Learned estimates of DFT results for known or invented materials (not first-principles results):

ML-HSE06 predicts that Cl1 I1 Pd1 (No. 2) has a predicted electronic band gap of 1.68 eV.